Task: estimate the ML-r2SCAN meta-GGA result for amorphous SiO2/HfO2 with a mixed-oxide dipole layer (75% Zr, 25% Mo) (remark: a learned potential made the glass; this method failed a lab check; the HfO2 is largely crystalline).
Answer: threshold shift -0.143 V

Q: What does ML-r2SCAN meta-GGA give for amorphous SiO2/HfO2 with a mixed-oxide dipole layer (50% Eu, 50% Mo) (remark: a learned potential made the glass; this method failed a lab check; the HfO2 is largely crystalline)?
A: The threshold shift is -0.309 V.

Q: What does ML-r2SCAN meta-GGA give for amorphous SiO2/HfO2 with a mixed-oxide dipole layer (75% Mg, 25% V) (remark: a learned potential made the glass; this method failed a lab check; the HfO2 is largely crystalline)?
A: The threshold shift is -0.272 V.

Q: What does ML-r2SCAN meta-GGA give for amorphous SiO2/HfO2 with an oxide layer of 50% Ra and 50% Sr (remark: a learned potential made the glass; this method failed a lab check; the HfO2 is largely crystalline)?
A: The threshold shift is -1.201 V.